Surrogate-model predictions

[ML-estimated r2SCAN+rVV10] cubic TiW(111) [bcc (111)]/tetragonal InGaP2(100) [zincblende (110)] (remark: this method failed a lab check: work of separation): work of separation = 3.47 J/m²
[ML-estimated r2SCAN+rVV10] hexagonal AuSn(10-11)/rhombohedral HgIn(10-14): work of separation = 1.4 J/m²
[ML-estimated r2SCAN+rVV10] P63/mmc Er(10-10) on Pm-3m TbMg(110): work of separation = 1.97 J/m²
[ML-estimated r2SCAN+rVV10] tetragonal FePt(001)/orthorhombic Y3TaO7(010) (remark: this method failed a lab check: work of separation): work of separation = 1 J/m²
[ML-estimated r2SCAN+rVV10] cubic YPt3(100)/tetragonal WSi2(001): work of separation = 4.75 J/m²
[ML-estimated r2SCAN+rVV10] hcp Os(10-11)/antifluorite K2Te(111) (remark: this method failed a lab check: work of separation): work of separation = 1.02 J/m²
[ML-estimated r2SCAN+rVV10] cubic Sr3SnO(100)/hexagonal ZrB2(11-20): work of separation = 1.95 J/m²
[ML-estimated r2SCAN+rVV10] Fm-3m ScAs(100) on P42/nmc ZrO2(001) (remark: this method failed a lab check: work of separation): work of separation = 1.2 J/m²
[ML-estimated r2SCAN+rVV10] cubic HfN(100)/monoclinic NbSe3(10-1): work of separation = 1.34 J/m²
[ML-estimated r2SCAN+rVV10] Fd-3m LaNi2(111) on Fd-3m ZrW2(111): work of separation = 4.23 J/m²
[ML-estimated r2SCAN+rVV10] P21/m Ta2Se3(10-1) on Ia-3 Sc2O3(100) (remark: this method failed a lab check: work of separation): work of separation = 0.94 J/m²
[ML-estimated r2SCAN+rVV10] orthorhombic La3TaO7(100)/monoclinic Sr2B2O5(001): work of separation = 0.97 J/m²
[ML-estimated r2SCAN+rVV10] interface between Cu3Au(111) and Mo-terminated SrMoO3(001) (cubic perovskite structure) (remark: this method has passed no lab check, and failed one on pairs that react): work of separation = 1.63 J/m²
[ML-estimated r2SCAN+rVV10] P-421c Pd4S(100) on P21/c Pd7Se2(10-1): work of separation = 2.92 J/m²
[ML-estimated r2SCAN+rVV10] α-Ti3SiC2(0001)/bcc Nb(110): work of separation = 4.79 J/m²
[ML-estimated r2SCAN+rVV10] hexagonal Pt2Si3(0001)/cubic LaTe(100): work of separation = 2.02 J/m²